{"formula": "Cs2Ca(TeO3)2", "sg": "C2/m", "xc": "ML-DFT-HSE06", "estimated SOC-corrected band gap [eV]": 4.5}
{"formula": "Mg3GaBi", "sg": "P2_1/m", "xc": "ML-DFT-r2SCAN", "estimated SOC-corrected band gap [eV]": 0.0}
{"formula": "BaCd2Sn3O9", "sg": "C2", "xc": "ML-DFT-r2SCAN", "estimated SOC-corrected band gap [eV]": 1.6}
{"formula": "Mg3AlInPt3", "sg": "P2/m", "xc": "ML-DFT-r2SCAN", "estimated SOC-corrected band gap [eV]": 0.0}